Approximate values from a learned model for real and hypothetical materials (not calculations).

## MnHg$_{3}$S$_{5}$ (I4/mcm, no. 140), at 300 kelvin
ML-r²SCAN+rVV10 results
lattice component of thermal diffusivity: 0.4 mm²/s